monoclinic Na$_{2}$CN$_{2}$ (space group #12) | ML-DFT (r2SCAN) | phonon contribution to the static permittivity: 3.5
monoclinic RbMgSiTe$_{3}$ (space group #15) | ML-r2SCAN and r2SCAN+rVV10 | phonon contribution to the static permittivity: 3.9
monoclinic Ba$_{2}$Bi(BO$_{3}$)$_{2}$ (space group #12) | ML-r2SCAN+U and HSE06 | phonon contribution to the static permittivity: 13
orthorhombic Mo$_{4}$As$_{7}$AuO$_{26}$ (space group #56) | ML-r2SCAN+U and HSE06 | phonon contribution to the static permittivity: 4.2
orthorhombic Ca$_{7}$GeN$_{6}$ (space group #60) | ML-DFT (r2SCAN) | phonon contribution to the static permittivity: 13
CsMn2(BO3)Cl2 (space group R32) | ML-DFT (r2SCAN) | phonon contribution to the static permittivity: 3.5
trigonal CaMg$_{2}$Sb$_{2}$ (calcium magnesium antimonide) (space group #164) | ML-DFT (r2SCAN) | phonon contribution to the static permittivity: 6
monoclinic Sn(TeO$_{3}$)$_{2}$ (space group #14) | ML-DFT (r2SCAN) | phonon contribution to the static permittivity: 6
triclinic ordered HfMg$_{0.5}$Zn$_{0.5}$Te$_{6}$ (space group #2) | ML-r2SCAN and r2SCAN+rVV10 | phonon contribution to the static permittivity: 18
monoclinic MgAg$_{2}$HfO$_{4}$ (magnesium silver hafnium oxide) (space group #4) | ML-r2SCAN and r2SCAN+rVV10 | phonon contribution to the static permittivity: 7
triclinic Ba$_{2}$Ga$_{10}$O$_{17}$ (barium gallium oxide) (space group #2) | ML-DFT (r2SCAN) | phonon contribution to the static permittivity: 8
rhombohedral NaDyS$_{2}$ (sodium dysprosium sulfide) (space group #166) | ML-r2SCAN and PBEsol+U | phonon contribution to the static permittivity: 8
orthorhombic NbO(AsO$_{4}$) (space group #19) | ML-r2SCAN and r2SCAN+rVV10 | phonon contribution to the static permittivity: 11
orthorhombic Rb$_{2}$PdS$_{2}$ (rubidium palladium sulfide) (space group #71) | ML-r2SCAN and r2SCAN+rVV10 | phonon contribution to the static permittivity: 3.2
monoclinic K$_{2}$PdH$_{2}$F$_{8}$ (space group #14) | ML-r2SCAN+U and HSE06 | phonon contribution to the static permittivity: 2.5
triclinic TlAuClF$_{3}$ (space group #2) | ML-DFT (r2SCAN) | phonon contribution to the static permittivity: 6